compound; symmetry; system; method; remark; result
melt-quenched amorphous Ge–Te–Se (39 at.% Ge, 19 at.% Te and 42 at.% Se); -; -; ML-r2SCAN+rVV10; a learned potential made the glass; Young's modulus of elasticity 22 GPa
Zn2Sn2AsP3; C2; Cr on As's site; ML-r2SCAN with HSE06 band edges; further charges may be stable; transition level ε(0/-1) measured from the VBM 0.8 eV
Tm2Mn3Ge; R-3m; (01-12) surface; ML-RPBE; -; O adsorption energy (RPBE) -2.7 eV
(11-20)-oriented ThSe6S8 surface; R-3; -; ML-r²SCAN; -; valence band maximum below the vacuum level 5.7 eV
a-Nb0.7Ge0.3O2.35 deposited on GaN; -; -; ML-r2SCAN with hybrid band edges; "a learned potential made the glass; this method failed a lab check"; electron tunneling barrier 1.0 eV
InGaO3; R-3; Mg on Ga's site, in the growth that favours it most; ML-r2SCAN with HSE06 band edges; further charges may be stable; energy of defect formation with the Fermi level at the gap centre 1.4 eV
Mg-Mn-Pd-In compound Mg2MnPdIn2; P21/m; (10-1)-oriented surface; ML-r²SCAN; -; surface formation energy 0.9 J/m^2
KBr(110) with a Mg(0001) overlayer; -; -; ML-r2SCAN+rVV10; this method failed a lab check; interfacial cleavage energy 0.3 J/m^2
Nb2TiHo2PbSrO12; I4mm; -; ML-DD-r2SCANH with spin-orbit coupling; 4f levels left out; predicted VBM–CBM gap 3.6 eV
monolayer MoSe2 on CoSi2(110); -; -; ML-r2SCAN+rVV10 with HSE06 band edges; this method failed a lab check; φ_Bn 0.7 eV
LaOsP; P4/nmm; (103) surface; ML-GGA-PBEsol; -; surface formation energy 1.2 J/m^2
Ca-Zn-Cu-Ir compound Ca3ZnCu2Ir12; P4/mmm; -; ML-r²SCAN; -; shear modulus of elasticity 74 GPa
interface of Ge0.40625Si0.59375 with Hg0.0625Zn0.75Cd0.1875S0.25Se0.75, (001) orientation, at the in-plane lattice constant of Ge; -; -; ML-HSE06 + SOC; this method failed a lab check; conduction-band offset (second layer minus the first layer) 0.1 eV
Ba6V12O37; P1; -; ML-HSE; -; clamped-ion dielectric permittivity ε(∞) 3.5
La-Rh-Co compound LaRh6Co4; P6/mmm; -; ML-r2SCAN, quasi-harmonic to first order; -; r²SCAN orientation-averaged coefficient of linear thermal expansion at room temperature 10 10⁻⁶/K
calcium pyroniobate; P-31m; -; ML-r2SCANh; -; clamped-ion dielectric permittivity ε(∞) 3.1